# Approximate values from a learned model for known or invented materials (not first-principles results)

With ML-r2SCAN meta-GGA, we obtain for the (10-10) facet of hexagonal CdO (cadmium monoxide) (space group No. 186) an ionization potential of 5.60 eV.

With ML-r2SCAN meta-GGA, we obtain for the (01-12) facet of rhombohedral B1 Rb1 S2 (space group No. 167) an ionization potential of 5.11 eV.

Calculations on the (11-1) facet of triclinic Lu2 Ru2 S5 Sc2 Se4 Te2 (space group No. 1) with ML-r2SCAN meta-GGA yield an ionization potential of 5.42 eV.

With ML-r²SCAN+U, we obtain for the (101) facet of orthorhombic Al1 Bi1 O4 (space group No. 65) an ionization potential of 7.22 eV.

Calculations on the (11-20) facet of rhombohedral C1 Fe3 O14 Pd3 Sm2 (space group No. 161) with ML-r2SCAN meta-GGA (remark: 4f levels left out) yield an ionization potential of 5.54 eV.

Calculations on the (120) facet of monoclinic Ac1 Na2 Sb1 Se4 (space group No. 14) with ML-r2SCAN meta-GGA yield an ionization potential of 4.74 eV.

Calculations on the (01-12) facet of rhombohedral Ba3 Ca5 N12 Na2 Y6 (space group No. 166) with ML-r2SCAN meta-GGA yield an ionization potential of 2.32 eV.

With ML-r²SCAN+rVV10, we obtain for the (230) surface of Mg4Te3Se (space group Pmn21) an ionization potential of 6.17 eV.